NaCl (100) deposited on PbZrO3 (001), lattice match 2; ML-r2SCAN+rVV10 with HSE06 band edges; valence-band edge of the film above that of the substrate -1.17 eV
amorphous Al41H59 at 1.948 g/cm³; ML-r2SCAN (remark: a learned potential made the glass); total dielectric constant (electronic + ionic) 9.6